Mg-Ag compound Mg2Ag3 [R-3m, No. 166]; ML-r²SCAN; bulk modulus B0: 75 GPa
AlGaSb (Al fraction 0.125)/InAlAs (In fraction 0.125) heterojunction, coherently strained to (001)-oriented In0.25Al0.75As; ML-HSE06+SOC (remark: this method failed a lab check); VBO (first layer − the second layer): 1.4 eV
ZrB12 on SiGe(110); ML-r2SCAN with HSE06 band edges (remark: this method failed a lab check); Schottky barrier Φn: 0.6 eV
Sb2S3 [C2/m, No. 12], carbon dopant on an antimony site (C_{Sb}); ML-HSE06 (remark: further charges may be stable); charge-state transition level (0/-1) referenced to the VBM: 0.5 eV
gadolinium bismuth oxide GdBiO3 [Pnma, No. 62]; ML-r2SCAN+U (remark: without LO-TO splitting); ω_max(Γ): 563 1/cm
bismuth indium selenide BiIn3Se2 [I4/mmm, No. 139], (211) slab; ML-r²SCAN; surface energy σ: 0.3 J/m2
KCaBO3 [C2/c, No. 15], (11-1) slab; ML-r²SCAN; surface energy σ: 0.6 J/m2
Sr3PbGa8S16 [Fddd], (021) surface, from the bulk band edges; ML-r2SCAN+rVV10; valence band maximum below the vacuum level: 6.4 eV